Estimates for ideal, clean interfaces

When a R-3c NdAlO3(10-14)/Fddd Sc2S3(001) stack is calculated with ML-predicted r2SCAN+rVV10, the work of separation is 1.03 J/m².
When a Fm-3m KCl(110)/F-43m CuCl(110) stack is calculated with ML-predicted r2SCAN+rVV10, the work of separation is 0.31 J/m².
When a Pm-3m PrB6(111)/I4/m Ba2CaWO6(101) stack is calculated with ML-predicted r2SCAN+rVV10 (remark: this method failed a lab check: work of separation), the work of separation is 1.22 J/m².
We ran ML-predicted r2SCAN+rVV10 on P4/mbm Nb3B2(111) on P63/mmc Tc(10-10) and found that its work of separation is 5.67 J/m².
We ran ML-predicted r2SCAN+rVV10 on a P63/mmc La(0001)/P63/mcm Hf5Si3(0001) stack and found that its work of separation is 2.65 J/m².
When a Fm-3m Au(100)/Fd-3m PrPt2(100) stack is calculated with ML-predicted r2SCAN+rVV10, the work of separation is 2.92 J/m².
We ran ML-predicted r2SCAN+rVV10 on a Pm-3m TbMg(100)/F-43m ScPdSb(110) stack (remark: this method failed a lab check: work of separation) and found that its work of separation is 2.37 J/m².
We ran ML-predicted r2SCAN+rVV10 on a Pm-3m FeCo(110)/Fm-3m SrF2(110) stack (remark: this method failed a lab check: work of separation) and found that its work of separation is 0.67 J/m².
We ran ML-predicted r2SCAN+rVV10 on a F-43m GaP(111)A/Fm-3m Na2O(111) stack and found that its work of separation is 1.26 J/m².
When an Im-3m W(110)/Fd-3m YRh2(110) stack is calculated with ML-predicted r2SCAN+rVV10, the work of separation is 4.7 J/m².
When a C2/m TaAs2(20-1)/P-3m1 La2O2Se(0001) stack is calculated with ML-predicted r2SCAN+rVV10 (remark: this method failed a lab check: work of separation), the work of separation is 0.92 J/m².
When a Fd-3m CoCr2O4(100)/P4/nmm SrHBr(001) stack is calculated with ML-predicted r2SCAN+rVV10, the work of separation is 1.04 J/m².